Estimated by a model fitted to DFT

crystal & space group & system & method & remark & result \\
\hline
SiGe, ordered as zinc blende (the real alloy is random) & - & H replacing a Ge atom paired with P on the Si site & ML-estimated HSE06 & - & binding energy (positive if they attract) (Fermi level at the valence band's top) 0.58 eV \\
monoclinic ZrO2 & - & Ag on Zr's site next to interstitial F & ML-predicted HSE06 & - & binding energy of the pair in charge state 0 1.37 eV \\
α-quartz SiO2 & - & Ga on Si's site next to Nb on Si's site & ML-estimated HSE06 & - & binding energy of the -1 complex 0.11 eV \\
Al2O3 & - & Bi on interstitial sites carrying total charge +3, corundum & ML-predicted HSE06 & - & migration barrier 2.84 eV \\
wurtzite GaN & P63mc & 1NN complex of Te occupying one N site with Mn substituting for Ga & ML-HSE06 & shallow levels aren't counted & thermodynamic +2/+1 level above the valence band 0.5 eV \\
2H-WS2 & P63/mmc & single Li atom replacing W with one Be atom in place of a host W atom as its nearest neighbour & estimated HSE06 & shallow levels aren't counted & -1/-2 charge-state transition energy above the VBM 0.84 eV \\
4H-SiC & - & substitutional B on the C site and the Mn interstitial side by side & estimated HSE06 & - & stabilization energy of the pair in B_C(-1) + Mn_i(0) → B_C–Mn_i(-1) 0.4 eV \\
zinc-blende CdTe & - & first-neighbour pair formed by one Cr atom in an interstitial position and Ag occupying one Cd site & surrogate HSE06 & - & neutral binding energy 1.32 eV \\
bulk 2H-MoS2 & - & Mo vacancy next to a Be interstitial & estimated HSE06 & - & binding energy, neutral complex from neutral partners 3.89 eV \\
β-Ga2O3 & - & Mg substituting for Ga paired with Na in place of one Ga atom & ML-HSE06 & - & binding energy (Fermi level at mid-gap) -0.87 eV \\
polar orthorhombic HfO2 & - & Al in place of one Hf atom next to a Ni atom at an interstitial site & ML-predicted HSE06 & shallow levels aren't counted & transition level below conduction band (-1/-3) 0.45 eV \\
Si-I & - & complex of substitutional C on the Si site and Ag at a site normally held by Si at nearest-neighbour separation & ML-estimated HSE06 & - & binding energy of the neutral pair 0.77 eV \\
rutile GeO2 & - & As on O's site next to interstitial Mn & ML-estimated HSE06 & - & energy gain upon As_O(+1) + Mn_i(+2) → As_O–Mn_i(+3) 0.78 eV \\
InP & F-43m & Pd in interstitial configuration in charge state +2, zinc-blende & ML-r2SCAN & - & migration barrier 0.86 eV \\
bixbyite Y2O3 & - & interstitial Al atoms with charge -1 & ML-estimated HSE06 & - & rate-limiting migration barrier 1.33 eV \\
Ge & Fd-3m & mobile interstitial Ru [+2], diamond-cubic & ML-estimated HSE06 & - & migration barrier 1.09 eV \\
orthorhombic Si2N2O & - & Al at a site normally held by Si and one Cl atom in an interstitial position side by side & ML-estimated HSE06 & shallow levels aren't counted & E(+1/0) − E_VBM 0.16 eV \\
zinc-blende GaAs & - & Se atom occupying an As site beside Mn substituting for Ga & estimated HSE06 & - & binding energy (positive if they attract) (Fermi level at mid-gap) 0.63 eV \\
β-Si3N4 & - & Sn at a site normally held by Si paired with Ti occupying one Si site at nearest-neighbour distance & surrogate HSE06 & - & reaction energy gain for Sn_Si(0) + Ti_Si(-1) → Sn_Si–Ti_Si(-1) 0.01 eV \\
Cu & Fm-3m & substitutional Cd on the Cu sublattice diffusing with a Cu vacancy, fcc & ML-r2SCAN & - & diffusion barrier 0.83 eV \\
wurtzite BeO & - & Zr-on-Be substitution directly beside the In_Be substitutional defect & ML-estimated HSE06 & shallow levels aren't counted & thermodynamic +1/0 level above the valence band 6.91 eV \\
2H-WSe2 & - & nearest-neighbor pair of interstitial K and a Li_W substitution & estimated HSE06 & - & defect-pair binding energy for Li_W(-1) + K_i(+1) → Li_W–K_i(0) 0.93 eV \\
wurtzite AlN & - & N vacancy paired with a Be interstitial & ML-HSE06 & shallow levels aren't counted & 0/-1 charge-state transition energy above the VBM 4.89 eV \\
zinc-blende AlAs & - & N on As's site next to interstitial H & ML-estimated HSE06 & shallow levels aren't counted & E_C − ε(+1/-1) 0.94 eV \\
Hf0.5Zr0.5O2 in hafnia's polar orthorhombic form, with Hf and Zr in alternate (001) planes & - & Na-on-Zr substitution and the W-on-Hf substitution side by side & ML-predicted HSE06 & shallow levels aren't counted & position of the -2/-3 level above the VBM 4.07 eV \\
bixbyite In2O3 & Ia-3 & N on O's site next to Sb on In's site & ML-HSE06 & shallow levels aren't counted & thermodynamic charge transition level (+4/+3) from the valence band 0.7 eV \\
bulk hexagonal BN & - & complex of substitutional tantalum on the boron sublattice and an oxygen interstitial & ML-predicted HSE06 & shallow levels aren't counted & transition level for 0/-1 relative to the VBM 3.15 eV \\
rutile SnO2 & - & Na_Sn-Mn_i pair & ML-estimated HSE06 & shallow levels aren't counted & +2/+1 ionization level above the VBM 1.19 eV \\
zinc-blende BAs & - & Ba on B's site next to a vacancy of As & surrogate HSE06 & shallow levels aren't counted & transition level above valence band (-1/-2) 1.81 eV \\
litharge-type SnO & - & Cr in interstitial configuration in charge state +1 & ML-estimated HSE06 & - & migration barrier 0.72 eV \\
C & Fd-3m & 1NN complex of a single Se atom replacing C with a single Ni interstitial & ML-HSE06 & shallow levels aren't counted & (+1/0) level measured from the valence band maximum 2.99 eV \\
rhombohedral LaAlO3 & - & B_La substitutional defect immediately neighbouring an interstitial Be atom & ML-HSE06 & - & binding energy for E_F pinned at the valence band's top 0.68 eV \\